| crystal | space group | functional | result |
|---|---|---|---|
| Mn3HgO7 | P6_3 | ML-HSE | clamped-ion dielectric permittivity ε(∞) 6.1 |
| strontium nickel molybdate | C2/m | ML-r²SCAN+U and HSE06 | clamped-ion dielectric permittivity ε(∞) 4.8 |
| MgSrCaAs2 | Cmc2_1 | ML-r²SCAN and r²SCAN+rVV10 | clamped-ion dielectric permittivity ε(∞) 7.7 |
| Hf2La2O5S2 | I4/mmm | ML-HSE | clamped-ion dielectric permittivity ε(∞) 4.6 |
| ZnCaO2 | P3_121 | ML-r²SCANh | clamped-ion dielectric permittivity ε(∞) 3.3 |
| Na3Ca4Si3Mo2H3O17 | P-1 | ML-r²SCAN | clamped-ion dielectric permittivity ε(∞) 3.3 |
| FeMnGeO4 | Pnma | ML-HSE06, on the structure from r²SCAN+U | clamped-ion dielectric permittivity ε(∞) 3.7 |
| MoLaO4 | I4_122 | ML-HSE | clamped-ion dielectric permittivity ε(∞) 4.1 |
| Sn5Pt5Os3Ta8Li3Ge3 | Pmm2 | ML-r²SCAN | electronic part of the relative permittivity at the r²SCAN level 18 |
| Ce2S3O12 | R-3c | ML-r²SCAN | electronic part of the relative permittivity at the r²SCAN level 2.7 |
| MoBa3O6 | R-3 | ML-r²SCAN | clamped-ion dielectric permittivity ε(∞) 4.1 |
| CrScCdS4 | Fdd2 | ML-HSE | clamped-ion dielectric permittivity ε(∞) 6.9 |
| VTiO4 | C2/m | ML-PBEsol+U | clamped-ion dielectric permittivity ε(∞) 6.3 |
| VZn2IO7 | Pc | ML-HSE06, on the structure from r²SCANh | high-frequency dielectric constant (HSE06) 4.0 |
| Ti4GaSbO12 | Fdd2 | ML-r²SCANh | clamped-ion dielectric permittivity ε(∞) 5.2 |
| MgSi2O5 | P-1 | ML-r²SCAN | clamped-ion dielectric permittivity ε(∞) 2.8 |